Machine-learning estimates for possibly hypothetical materials (not first-principles results):

Calculations on Cu3Au(111) deposited on OsB2(110) with ML-r²SCAN+rVV10 (remark: this method failed a lab check) yield an interface separation energy of 3.1 J/m2. With an ML model of the study of a defect (r²SCAN+rVV10, against HSE06's band edges), we obtain for H_{i} in Sb8Se3S9 in P-1, no. 2 (remark: further charges may be stable) an energy of formation of the defect with the Fermi energy at the gap centre, in the growth limit that favours it of 0.8 eV. Calculations on H_{i} in C3H8ON2 in P2_12_12, no. 18 with ML-DD-RSH-CAM (remark: further charges may be stable) yield a charge-state transition level (0/+) referenced to the VBM of 5.3 eV. With ML-r²SCAN+rVV10 with HSE06 band edges, we obtain for Fm-3m BaO(100) with a R-3c IrF3(10-11) overlayer a band offset VBM(film) − VBM(substrate) of -0.4 eV. Calculations on an amorphous SiO2/HfO2 stack with an oxide layer whose cations are 50% calcium and 50% scandium at a combined areal density of 10.9×10¹⁴ cm⁻² with ML-r2SCAN (remark: a learned potential made the glass; this method failed a lab check; the HfO2 is largely crystalline) yield a threshold voltage shift ΔV_th of -0.52 V. With ML-r²SCAN+rVV10, we obtain for ZrSe2 monolayer contacted by RhTe2 an unrelaxed work of adhesion of 0.3 J/m2. With ML-HSE06, we obtain for a (10-1) slab of C28H28P6 in P-1, no. 2 (from the bulk band edges) an ionization energy of 5.5 eV. Calculations on Sn_{Sb} in Sr3Ga3SbZr2O14 in P321, no. 150 with ML-HSE06 (remark: further charges may be stable) yield a charge-state transition level (-/0) referenced to the VBM of 1.0 eV.